crystal; space group; functional; ε2^inter(0.75 eV)
TiCr4Al3; P4/mmm; ML-r2SCAN; 19.5
CaCoGa6; P4/mmm; ML-r2SCAN; 46.7
Zr2PN; P63/mmc; ML-r2SCAN; 43.6
Sr3Si3W2; P-1; ML-r2SCAN; 22.8
In2NiAu5; I4/mmm; ML-r2SCAN; 43.4
Sr2Au4AsSi3; Cmmm; ML-r2SCAN; 36.1
LaMg2TiCu2Ru; P-1; ML-r2SCAN; 46.0
Y8GeP4Se3; R-3m; ML-r2SCAN+rVV10; 2.01